Output of a DFT surrogate for real and hypothetical materials.

Formula & Space group & System & Functional & Remark & Result \\
\hline
YGe on InAlP2(001) & - & - & ML-r2SCAN with HSE06 band edges & this method failed a lab check & φ$_{Bn}$ 0.86 eV \\
In$_{0.5625}$Al$_{0.3125}$Ga$_{0.125}$As/In$_{0.4375}$Ga$_{0.5625}$As$_{0.9375}$P$_{0.0625}$ interface on InAs(001) & - & - & ML-HSE06 + spin-orbit coupling & this method failed a lab check & conduction band offset ΔE$_c$ (positive if lower in the first layer) -0.26 eV \\
In–Ge–P–Se glass (22 at.% In, 9 at.% Ge, 6 at.% P and 63 at.% Se) & - & - & ML-r2SCAN & a learned potential made the glass & low-frequency dielectric constant 14.7 \\
Sr3Al8 & Immm & - & ML-r2SCAN & - & unscreened plasma frequency 3.52 eV \\
Li$_2$CdSnSe$_2$S$_2$ & C2 & - & ML-r2SCAN & without LO-TO splitting & highest phonon wavenumber at q = 0 (without LO–TO splitting) 382 cm^-1 \\
YFe$_7$O$_{12}$ & R$\bar{3}$ & - & ML-r2SCAN & - & average linear thermal expansion coefficient at 300 K 8.0 ×10⁻⁶ K⁻¹ \\
ZnF2 & P2/c & (010) surface & ML-r2SCAN & - & ionization potential 8.41 eV \\
TmAl$_2$Ge$_2$ & P$\bar{3}$m1 & - & ML-r2SCAN & - & unscreened plasma frequency 4.92 eV \\
Ga (010) on top of rhombohedral trifluoride-structured AlF$_3$ (11$\bar{2}$0) & - & - & ML-r2SCAN+rVV10 & this method failed a lab check & work of separation 0.25 J/m² \\
monolayer SnSe on Td-MoTe2 & - & - & ML-r2SCAN+rVV10 with HSE06 band edges & this method failed a lab check & φ$_{Bn}$ 1.36 eV \\
Mg$_{0.625}$Zn$_{0.375}$Te/Zn$_{0.375}$Cd$_{0.1875}$Mg$_{0.4375}$S$_{0.375}$Se$_{0.625}$ interface on InAs$_{0.4375}$P$_{0.5625}$(001) & - & - & ML-HSE06 + spin-orbit coupling & this method failed a lab check & conduction band offset ΔE$_c$ (positive if lower in the first layer) -0.87 eV \\
ErTiTaO6 & Pna21 & - & ML-r2SCANh & - & ε$_s$ 33.7 \\
Y4AgTe3 & Cmmm & neutral Ag vacancy, Ag-rich & ML-r2SCAN+rVV10 & - & energy of formation 0.92 eV \\
crystalline Ta$_3$NbN$_4$/a-Al$_2$O$_3$ & - & - & ML-r2SCAN & a learned potential made the glass; this method failed a lab check & effective workfunction Φ$_{eff}$ 4.99 eV \\
Rb2CaF4 & I4/mmm & F vacancy & ML-DD-RSH-CAM & further charges may be stable & ε(+/0) − E$_v$ 8.51 eV \\
TmTl (100) (Pm$\bar{3}$m) on top of NaCl (100) (Fm$\bar{3}$m) & - & - & ML-r2SCAN+rVV10 with HSE06 band edges & this method failed a lab check; 4f levels left out & φ$_{Bn}$ 0.56 eV \\
AgP$_{10}$ & P$\bar{1}$ & phosphorus vacancy & ML-DD-RSH-CAM & further charges may be stable & ε(0/-) − E$_v$ 0.65 eV \\
Sc$_6$NpO$_{12}$ & R$\bar{3}$ & - & ML-HSE06 & - & estimated bandgap 4.02 eV \\
YRh$_3$Sn$_2$ & P6/mmm & - & ML-r2SCAN & - & unscreened plasma frequency 4.82 eV \\
KNbO$_3$/PbZrO$_3$ interface on PbSnO$_3$(001) & - & - & an ML model of a dielectric-dependent hybrid + spin-orbit coupling & this method failed a lab check & conduction band offset ΔE$_c$ (positive if lower in the first layer) 1.26 eV \\
BaCe$_2$NiS$_5$ & I4/mcm & (1 1 0) surface & ML-r2SCAN+rVV10 & - & specific surface energy 0.84 J/m² \\
YRh5 on GaN(000-1) & - & - & ML-r2SCAN with HSE06 band edges & this method failed a lab check & φ$_{Bn}$ 0.67 eV \\
K$_4$U$_3$S$_{10}$ & I4mm & (1 1 0) surface & ML-r2SCAN+rVV10 & - & work function φ 4.75 eV \\
BaTi$_{0.25}$Zr$_{0.75}$O$_3$/PbSnO$_3$ interface on SrTiO$_3$(001) & - & - & an ML model of a dielectric-dependent hybrid + spin-orbit coupling & this method failed a lab check & valence band offset ΔE$_v$ (positive if lower in the second layer) -0.68 eV \\